Ti10Ga3Cu7Ru8 [P4/mmm] was studied in ML-r²SCAN, where its maximum local spin magnetic moment μ_spin within a sphere equals 0.40 Bohr magnetons. Within ML-r²SCAN, NiMg7B8O20 [P2] is found to have a maximum local spin magnetic moment μ_spin within a sphere of 1.66 Bohr magnetons. Mn7Zr6 [C2/m] was studied in ML-r²SCAN, where its maximum local spin magnetic moment μ_spin within a sphere equals 3.47 Bohr magnetons. VFe4Au5 [P4/mmm] was studied in ML-r²SCAN, where its maximum local spin magnetic moment μ_spin within a sphere equals 3.26 Bohr magnetons.